Output of a DFT surrogate for possibly hypothetical materials.

When Sr₂InO₃I (space group No. 129) is calculated with ML-r2SCAN+rVV10, the electron density-of-states effective mass is 0.36 m_0.
We ran ML-r2SCAN on Fr₆Te₂Se (space group No. 71) and found that its electron density-of-states effective mass is 0.267 m_0.
When double perovskite Sr₂CrSbO₆ (space group No. 87) is calculated with ML-r2SCAN+U, the electron density-of-states effective mass is 0.86 m_0.
We ran ML-r2SCAN on Ru₂SbAs₃ (space group No. 6) and found that its electron density-of-states effective mass is 1.62 m_0.
When RaSr₂S₃ (space group No. 164) is calculated with ML-r2SCAN+rVV10, the electron density-of-states effective mass is 1.05 m_0.
We ran ML-r2SCAN on ytterbium aluminium garnet (Yb₃Al₅O₁₂) and found that its electron density-of-states effective mass is 19.8 m_0.
When BaSnTeS (space group No. 25) is calculated with ML-r2SCAN+rVV10, the electron density-of-states effective mass is 0.53 m_0.
We ran ML-r2SCAN+rVV10 on Ba3V2Se8 (space group R-3m) and found that its electron density-of-states effective mass is 3.7 m_0.
When Tl13H16ClCuN3O3 (space group P-1) is calculated with ML-r2SCAN+rVV10, the electron density-of-states effective mass is 1.01 m_0.
When Li4SrN2 (space group I41/amd) is calculated with ML-r2SCAN, the electron density-of-states effective mass is 0.29 m_0.
We ran ML-r2SCAN+rVV10 on RbCuHfSe2S (space group Cmcm) and found that its electron density-of-states effective mass is 1.36 m_0.
We ran ML-r2SCAN+rVV10 on C₃H₁₂BCl₃N₆O₃ (space group No. 9) and found that its electron density-of-states effective mass is 7.2 m_0.
We ran ML-r2SCAN on Rb₄Ca₃Cd₃PbF₁₈ (space group No. 3) and found that its electron density-of-states effective mass is 0.92 m_0.
We ran ML-r2SCAN+rVV10 on Na₅TlCl₆ (space group No. 12) and found that its electron density-of-states effective mass is 1.43 m_0.
We ran ML-r2SCAN+rVV10 on C₃₂H₃₀O₈Cl₂ (space group No. 2) and found that its electron density-of-states effective mass is 8.0 m_0.
We ran ML-r2SCAN+rVV10 on C₁₂H₂₄B₂F₈Na₅GdO₂₁ (space group No. 155) and found that its electron density-of-states effective mass is 21.5 m_0.
We ran ML-r2SCAN+rVV10 on FrLiPbS2 (space group C2/m) and found that its electron density-of-states effective mass is 0.66 m_0.
We ran ML-r2SCAN+U+rVV10 on BaEu₂MnGa₄Cl₄F₁₆ (space group No. 12) and found that its electron density-of-states effective mass is 0.39 m_0.
We ran ML-r2SCAN on CsLiCdS₂ (space group No. 12) and found that its electron density-of-states effective mass is 0.31 m_0.
We ran ML-r2SCAN+rVV10 on Pd₆GeF₁₆ (space group No. 15) and found that its electron density-of-states effective mass is 9.4 m_0.
We ran ML-r2SCAN+rVV10 on Ra₆AsP₂Cl₃ (space group No. 12) and found that its electron density-of-states effective mass is 0.81 m_0.
When SnTe2 (space group Fdd2) is calculated with ML-r2SCAN+rVV10, the electron density-of-states effective mass is 1.93 m_0.
We ran ML-r2SCAN+rVV10 on Li2Ag2IrOsF12 (space group C2/m) and found that its electron density-of-states effective mass is 16.6 m_0.
We ran ML-r2SCAN+rVV10 on CsAgSn2Br6 (space group R3) and found that its electron density-of-states effective mass is 2.08 m_0.